Machine-learning estimates, not calculations

diamond (C), germanium-fluorine pair (Ge_C–F_i) | surrogate HSE | complex binding energy (Ge_C (q = 0) + F_i (q = -1) ⇌ (Ge_C-F_i) (q = -1), isolated defects minus complex) -0.27 eV
sphalerite ZnTe, hafnium-zirconium pair (Hf_Zn–Zr_Zn) | ML-estimated HSE | complex binding energy (neutral defects, isolated defects minus complex) 0.36 eV
monoclinic Ga2O3, magnesium-chromium pair (Mg_Ga–Cr_i) | ML-estimated HSE | complex binding energy (Mg_Ga (q = 0) + Cr_i (q = +3) ⇌ (Mg_Ga-Cr_i) (q = +3), isolated defects minus complex) 1.05 eV
theta-Al2O3 [C2/m, No. 12], calcium-tantalum pair (Ca_Al–Ta_Al) | ML-predicted HSE | complex binding energy (Fermi energy at mid-gap, isolated defects minus complex) 1.17 eV
wurtzite GaN, copper-nitrogen pair (Cu_Ga–N_i) | estimated HSE | complex binding energy (Fermi energy at mid-gap, isolated defects minus complex) 1.9 eV
zinc blende GaAs, aluminum-iron pair (Al_Ga–Fe_i) | estimated HSE | complex binding energy (Al_Ga (q = 0) + Fe_i (q = 0) ⇌ (Al_Ga-Fe_i) (q = 0), isolated defects minus complex) 0.08 eV
baddeleyite (ZrO2), beryllium-carbon pair (Be_i–C_i) | ML-HSE | complex binding energy (Be_i (q = +2) + C_i (q = -2) ⇌ (Be_i-C_i) (q = 0), isolated defects minus complex) 2.33 eV
hexagonal La2O3 [P-3m1], interstitial C next to interstitial Na | surrogate HSE | complex binding energy (Fermi energy at the conduction band edge, isolated defects minus complex) 0.37 eV
antiferrodistortive SrTiO3, aluminum-zinc pair (Al_Ti–Zn_Sr) | estimated HSE | complex binding energy (Al_Ti (q = +1) + Zn_Sr (q = +1) ⇌ (Al_Ti-Zn_Sr) (q = +2), isolated defects minus complex) 0.35 eV
alpha-quartz SiO2 [P3221], Y on Si's site next to interstitial Cu | estimated HSE | complex binding energy (neutral defects, isolated defects minus complex) 6.18 eV
o-HfO2 [Pca21, No. 29], silicon-potassium pair (Si_Hf–K_i) | surrogate HSE | complex binding energy (neutral defects, isolated defects minus complex) 1.74 eV
2H-MoS2, aluminum-hafnium pair (Al_Mo–Hf_Mo) | ML-predicted HSE | complex binding energy (Al_Mo (q = -2) + Hf_Mo (q = -1) ⇌ (Al_Mo-Hf_Mo) (q = -3), isolated defects minus complex) -0.29 eV
rutile (TiO2), beryllium-yttrium pair (Be_Ti–Y_Ti) | ML-HSE | complex binding energy (Be_Ti (q = +1) + Y_Ti (q = 0) ⇌ (Be_Ti-Y_Ti) (q = +1), isolated defects minus complex) 0.99 eV
ordered Hf0.5Zr0.5O2 [Pc, No. 7], indium-potassium pair (In_Hf–K_i), ordered arrangement of the alloy atoms | surrogate HSE | complex binding energy (Fermi energy at mid-gap, isolated defects minus complex) 0.42 eV
diamond cubic Si [Fd-3m], interstitial Cr next to interstitial O | ML-HSE | complex binding energy (neutral defects, isolated defects minus complex) 0.55 eV
zinc-blende SiGe [F-43m], N on Ge's site next to Sn on Ge's site, an ordered alloy | surrogate HSE | complex binding energy (N_Ge (q = 0) + Sn_Ge (q = 0) ⇌ (N_Ge-Sn_Ge) (q = 0), isolated defects minus complex) 0.23 eV